Surrogate-model predictions

α-quartz SiO2 (P3221, trigonal), complex formed by an O-on-Si antisite and a substitutional Zr impurity at the Si site / ML-estimated HSE06 (remark: shallow levels aren't counted) / (2-/-) defect level above the top of the valence band: 5.2 eV
AlN, complex formed by a substitutional O impurity at the N site and a Co interstitial defect / estimated HSE06 (remark: shallow levels aren't counted) / (2-/-) defect level above the top of the valence band: 5.55 eV
4H-SiC, complex formed by a substitutional Mn impurity at the C site and a substitutional P impurity at the C site / surrogate HSE06 (remark: shallow levels aren't counted) / (2+/3+) defect level above the top of the valence band: 0.15 eV
HfO2 (Pca21), Sc on Hf's site next to Si on Hf's site / ML-predicted HSE06 (remark: shallow levels aren't counted) / (2-/-) defect level above the top of the valence band: 5.1 eV
bixbyite In2O3 (Ia-3), Mg on In's site next to S on O's site / surrogate HSE06 (remark: shallow levels aren't counted) / (-/+) defect level above the top of the valence band: 2.14 eV
h-BN (P63/mmc, hexagonal), complex formed by a substitutional O impurity at the N site and a Fe interstitial defect / ML-HSE06 (remark: shallow levels aren't counted) / (-/0) defect level above the top of the valence band: 3.88 eV
β-Si3N4 (P63/m, hexagonal), complex formed by a substitutional Br impurity at the N site and a substitutional Ti impurity at the Si site / surrogate HSE06 (remark: shallow levels aren't counted) / (+/2+) defect level above the top of the valence band: 2.29 eV
HfZrO4 (Pc, monoclinic), complex formed by a substitutional Cd impurity at the Zr site and a substitutional N impurity at the O site, an ordered alloy / estimated HSE06 (remark: shallow levels aren't counted) / (3-/-) defect level above the top of the valence band: 2.46 eV
monoclinic ZrO2 (P21/c), Sn on Zr's site next to interstitial O / surrogate HSE06 (remark: shallow levels aren't counted) / (0/+) defect level above the top of the valence band: 1.06 eV
InP, complex formed by a substitutional F impurity at the P site and a Ni interstitial defect / ML-HSE06 (remark: shallow levels aren't counted) / (0/2+) defect level above the top of the valence band: 0.88 eV
GaN, complex formed by a substitutional Y impurity at the Ga site and a Cl interstitial defect / surrogate HSE06 (remark: shallow levels aren't counted) / (0/+) defect level above the top of the valence band: 2.3 eV